double perovskite Sr2YRuO6 was studied in ML-DFT-r2SCAN (remark: without LO-TO splitting), where its highest optical phonon frequency at Γ equals 758 1/cm.
Within ML-r2SCAN+rVV10, Se16O31 (space group C2) (remark: without LO-TO splitting) is found to have a highest optical phonon frequency at Γ of 974 1/cm.
Mg2Ga2Te4S (space group P-3m1) was studied in ML-r2SCAN+rVV10 (remark: without LO-TO splitting), where its highest optical phonon frequency at Γ equals 333 1/cm.
K2CoO3 (space group Cmcm) was studied in ML-DFT-r2SCAN (remark: without LO-TO splitting), where its highest optical phonon frequency at Γ equals 753 1/cm.
Y2O2(GeO3) (space group Cmcm) was studied in ML-DFT-r2SCAN (remark: without LO-TO splitting), where its highest optical phonon frequency at Γ equals 818 1/cm.
Within ML-r2SCAN+U, AlSnTaO6 (space group Pbcn) (remark: without LO-TO splitting) is found to have a highest optical phonon frequency at Γ of 856 1/cm.
Within ML-DFT-HSE06, C20H14F4N4O2 (space group P-1) (remark: without LO-TO splitting) is found to have a highest optical phonon frequency at Γ of 3236 1/cm.
Rb2CoI4 (space group P21/m) was studied in ML-r2SCAN+U+rVV10 (remark: without LO-TO splitting), where its highest optical phonon frequency at Γ equals 203 1/cm.
Within ML-DFT-r2SCAN, CoBi7S9O33 (space group P21/m) (remark: without LO-TO splitting) is found to have a highest optical phonon frequency at Γ of 1209 1/cm.
CaY8MgSi6O26 (space group P3) was studied in ML-DFT-r2SCAN (remark: without LO-TO splitting), where its highest optical phonon frequency at Γ equals 1027 1/cm.
Y3ScO6 (space group R-3) was studied in ML-DFT-PBEsol (remark: without LO-TO splitting), where its highest optical phonon frequency at Γ equals 625 1/cm.
FrNa3Li12Ge4O16 (space group I4/m) was studied in ML-DFT-r2SCAN (remark: without LO-TO splitting), where its highest optical phonon frequency at Γ equals 804 1/cm.
Mg7Th2O11 (space group P4/nmm) was studied in ML-r2SCAN+U (remark: without LO-TO splitting), where its highest optical phonon frequency at Γ equals 717 1/cm.
Within ML-r2SCAN+rVV10, Ba6Te3OS2 (space group P-1) (remark: without LO-TO splitting) is found to have a highest optical phonon frequency at Γ of 283 1/cm.
Within ML-DFT-HSE06, Ge4Te3S (space group R3m) (remark: without LO-TO splitting) is found to have a highest optical phonon frequency at Γ of 229 1/cm.
Within ML-PBEsol+U, Rb2Ca2FeTa3O12 (space group R3m) (remark: without LO-TO splitting) is found to have a highest optical phonon frequency at Γ of 881 1/cm.
Within ML-DFT-r2SCAN, GeBrF (space group Pna21) (remark: without LO-TO splitting) is found to have a highest optical phonon frequency at Γ of 418 1/cm.
PbReO4Cl (space group Pmn21) was studied in ML-DFT-r2SCAN (remark: without LO-TO splitting), where its highest optical phonon frequency at Γ equals 1002 1/cm.
pyrochlore Gd2Zr2O7 was studied in ML-DFT-r2SCAN (remark: without LO-TO splitting), where its highest optical phonon frequency at Γ equals 771 1/cm.
VIBr (space group P21/m) was studied in ML-r2SCAN+U+rVV10 (remark: without LO-TO splitting), where its highest optical phonon frequency at Γ equals 238 1/cm.
Within ML-r2SCANh, Cu2MgSiSeTe3 (space group Pmn21) (remark: without LO-TO splitting) is found to have a highest optical phonon frequency at Γ of 388 1/cm.
AcTaSn3Ir2S7 (space group R-3) was studied in ML-r2SCAN+rVV10 (remark: without LO-TO splitting), where its highest optical phonon frequency at Γ equals 383 1/cm.
Within ML-r2SCAN+rVV10, RbAuSe (space group Cmcm) (remark: without LO-TO splitting) is found to have a highest optical phonon frequency at Γ of 233 1/cm.
LaAl4 (space group I4/mmm) was studied in ML-DFT-r2SCAN (remark: without LO-TO splitting), where its highest optical phonon frequency at Γ equals 378 1/cm.
Within ML-r2SCAN+rVV10, Mg4Ge3Bi2Te8Se4 (space group Fd-3m) (remark: without LO-TO splitting) is found to have a highest optical phonon frequency at Γ of 258 1/cm.
Y7ZrSi8O28 (space group P1) was studied in ML-DFT-r2SCAN (remark: without LO-TO splitting), where its highest optical phonon frequency at Γ equals 1068 1/cm.
La2Gd4Bi4As2O21 (space group Fm-3m) was studied in ML-DFT-r2SCAN (remark: without LO-TO splitting), where its highest optical phonon frequency at Γ equals 706 1/cm.
NaFeCr4Se4S4 (space group F-43m) was studied in ML-DFT-r2SCAN (remark: without LO-TO splitting), where its highest optical phonon frequency at Γ equals 351 1/cm.
Within ML-r2SCANh, ordered Ba0.75Ca0.25O (space group R-3) (remark: without LO-TO splitting) is found to have a highest optical phonon frequency at Γ of 436 1/cm.
V3MoBi8 (space group Cm) was studied in ML-r2SCAN+rVV10 (remark: without LO-TO splitting), where its highest optical phonon frequency at Γ equals 250 1/cm.
Ag2MgSiTeS3 (space group Cm) was studied in ML-r2SCANh (remark: without LO-TO splitting), where its highest optical phonon frequency at Γ equals 490 1/cm.
K3GaF6 (space group P21/c) was studied in ML-DFT-r2SCAN (remark: without LO-TO splitting), where its highest optical phonon frequency at Γ equals 522 1/cm.